{"formula": "In2AlAsTe3(1-10)", "sg": "P1", "xc": "ML-r2SCAN meta-GGA", "surface energy σ [J/m2]": 0.4}
{"formula": "amorphous Si51La49 oxide", "xc": "ML-r2SCAN with HSE06's shift", "remark": "a learned potential made the glass; this method failed a lab check", "predicted Tauc bandgap Eg [eV]": 6.3}
{"formula": "VCoRh", "sg": "C2/m", "xc": "ML-r2SCAN meta-GGA", "predicted bandgap energy [eV]": 0.0}
{"formula": "YAlIn3N5(010)", "sg": "Pmn2_1", "xc": "an ML model of the study of adsorption in HSE06 (starting from r2SCAN's structures)", "HSE06 adsorption energy of S [eV]": -0.6}